formula; method; remark; electron barrier [eV]
YNi on O-terminated diamond(111); ML-r2SCAN with HSE06 band edges; this method failed a lab check; 4.22
NbRh3 on diamond(110); ML-r2SCAN with HSE06 band edges; this method failed a lab check; 4.29
LaIr2 on β-Ga2O3(100); ML-r2SCAN with HSE06 band edges; this method failed a lab check; 0.24
film of AuGa2 on 3C-SiC (100); ML-r2SCAN with HSE06 band edges; this method failed a lab check; 0.48
Nb3Ga2 on 4H-SiC(000-1); ML-r2SCAN with HSE06 band edges; this method failed a lab check; 1.66
film of Sc5Si3 on c-BN (110); ML-r2SCAN with HSE06 band edges; this method failed a lab check; 2.92
Rh3Se8 on SiGe(110); ML-r2SCAN with HSE06 band edges; this method failed a lab check; 0.55
film of NbIr on AlGaN2 (10-10); ML-r2SCAN with HSE06 band edges; this method failed a lab check; 1.79
film of HfN on diamond (110); ML-r2SCAN with HSE06 band edges; this method failed a lab check; 4.36
film of Sc5Si3 on Si (100), with interfacial H; ML-r2SCAN with HSE06 band edges; this method failed a lab check; 0.15
film of MoSi2 on diamond (110); ML-r2SCAN with HSE06 band edges; this method failed a lab check; 4.39
film of PtBi2 on GaN (0001); ML-r2SCAN with HSE06 band edges; this method failed a lab check; 0.75
film of NbIr on GaN (000-1); ML-r2SCAN with HSE06 band edges; this method failed a lab check; 0.62
film of Zr2Rh on N-terminated diamond (110); ML-r2SCAN with HSE06 band edges; this method failed a lab check; 2.82
film of MgAg on β-Ga2O3 (001); ML-r2SCAN with HSE06 band edges; this method failed a lab check; 0.01
Pd2B on diamond(110); ML-r2SCAN with HSE06 band edges; this method failed a lab check; 4.26
film of Hf3Rh5 on CdTe (001); ML-r2SCAN with HSE06 band edges; this method failed a lab check; 0.45
NbCrN on Si(110); ML-r2SCAN with HSE06 band edges; this method failed a lab check; 0.44
film of Ni2In3 on InGaP2 (110); ML-r2SCAN with HSE06 band edges; this method failed a lab check; 0.92
film of Ca5Ag3 on c-BN (001); ML-r2SCAN with HSE06 band edges; this method failed a lab check; 3.13
film of Ti4P3 on GaN (10-10); ML-r2SCAN with HSE06 band edges; this method failed a lab check; 0.76
film of HfGa3 on O-terminated diamond (100); ML-r2SCAN with HSE06 band edges; this method failed a lab check; 2.97
film of Ta3Sn on SiGe (110); ML-r2SCAN with HSE06 band edges; this method failed a lab check; 0.58
film of Mg5Ga2 on ZnO (000-1); ML-r2SCAN with HSE06 band edges; this method failed a lab check; -0.12